Estimated by a model fitted to DFT

ML-estimated HSE06 gives a complex of a Be interstitial defect and a vanadium substitutional on Si in zinc blende carborundum an E_bind for Fermi level at the valence band maximum (positive means attraction) of -0.18 eV. estimated HSE06 gives a complex of a H interstitial defect and a Fe interstitial defect in cubic diamond (carbon) an E_bind for neutral pair from neutral constituents (positive means attraction) of 2.69 eV. surrogate HSE06 predicts that a complex of a Cu interstitial defect and a Co interstitial defect in cadmium(II) telluride has an E_bind for Coᵢ[1+] + Cuᵢ[1+] + 2 e⁻ → (Coᵢ–Cuᵢ)[0] (positive means attraction) of -0.07 eV. estimated HSE06 gives a complex of a K interstitial defect and a S substitutional on O in monoclinic hafnium dioxide an E_bind for neutral pair from neutral constituents (positive means attraction) of 0.38 eV. ML-predicted HSE06 gives a complex of a Ta substitutional on Ga and a B substitutional on Ga in gallium(III) nitride an E_bind for Fermi level at the conduction band minimum (positive means attraction) of 0.34 eV. ML-HSE06 gives a complex of a Zr substitutional on Al and an As substitutional on Al in α-aluminium oxide an E_bind for As_Al[2-] + Zr_Al[1+] → (As_Al–Zr_Al)[1-] (positive means attraction) of 2.1 eV. surrogate HSE06 predicts that a complex of a F interstitial defect and a La substitutional on Hf in ordered Hf₀.₅Zr₀.₅O₂ (Pc, No. 7) (ordered alloy structure) has an E_bind for La_Hf[0] + Fᵢ[0] → (La_Hf–Fᵢ)[0] (positive means attraction) of 1.5 eV. surrogate HSE06 predicts that a complex of a Nb substitutional on Zr and a Nb substitutional on Zr in monoclinic zirconium oxide has an E_bind for Fermi level at the conduction band minimum (positive means attraction) of -0.1 eV.